Machine-learning estimates, not calculations

Calculations on P4/nmm ZrSiSe(001) on P4/nmm PrOI(001) with surrogate r²SCAN+rVV10 (remark: this method failed a lab check: work of separation) yield a work of separation W_sep of 0.2 J m⁻².

With surrogate r²SCAN+rVV10, we obtain for a TiN(100)/SrSe(100) junction (remark: this method failed a lab check: work of separation) a work of separation W_sep of 0.5 J m⁻².

Calculations on a fcc Co(100)/Ba3SnO(110) junction with surrogate r²SCAN+rVV10 yield a work of separation W_sep of 1 J m⁻².

With surrogate r²SCAN+rVV10, we obtain for Pm-3m Rb3AuO(110) on Ia-3 Sc2O3(110) a work of separation W_sep of 1 J m⁻².

With surrogate r²SCAN+rVV10, we obtain for Pt3Sn(111) on Li2O(111) (antifluorite type) (remark: this method failed a lab check: a work of adhesion's change between two substrates) a work of separation W_sep of 0.7 J m⁻².

Calculations on a δ-NbN(100)/Hf(10-11) junction with surrogate r²SCAN+rVV10 yield a work of separation W_sep of 3.9 J m⁻².

With surrogate r²SCAN+rVV10, we obtain for Zn(0001) on MgSiN2(100) (β-NaFeO2 type) (remark: this method failed its lab check) a work of separation W_sep of 1.4 J m⁻².

Calculations on a CaSe(100)/BeTe(100) junction with surrogate r²SCAN+rVV10 yield a work of separation W_sep of 0.8 J m⁻².

Calculations on Ir(001) on Mg-terminated KMgF3(001) (cubic perovskite type) with surrogate r²SCAN+rVV10 (remark: this method failed a lab check: a work of adhesion's change between two substrates) yield a work of separation W_sep of 0.6 J m⁻².

With surrogate r²SCAN+rVV10, we obtain for a LaS(100)/Pt(100) junction a work of separation W_sep of 3.3 J m⁻².

With surrogate r²SCAN+rVV10, we obtain for P63/mmc Zr(10-11) on P-3m1 SiTe2(0001) a work of separation W_sep of 3 J m⁻².

With surrogate r²SCAN+rVV10, we obtain for P63/mmc Tb(0001) on P63/mmc Ta2AlC(0001) a work of separation W_sep of 3.6 J m⁻².